According to ML-r2SCAN with HSE06 band edges, K incorporated on the Ba sublattice in BaSnO₃ (Pm-3m) (growth conditions giving the lowest defect formation energy) (remark: further charges may be stable) has a defect formation energy at mid-gap of 0.9 eV.

According to ML-r2SCAN with HSE06 band edges, Ca on In's site in Sc4In2O9 (P-3c1) (in the growth that favours it most) (remark: further charges may be stable) has a defect formation energy at mid-gap of 0.1 eV.

According to ML-r2SCAN with HSE06 band edges, Li on Sr's site in SrS (Fm-3m) (in the growth that favours it most) (remark: further charges may be stable) has a defect formation energy at mid-gap of 0.5 eV.

According to ML-r2SCAN with HSE06 band edges, an O vacancy defect in Sr₃Mn₂O₆ (R-3c) (growth conditions giving the lowest defect formation energy) (remark: further charges may be stable) has a defect formation energy at mid-gap of 1.0 eV.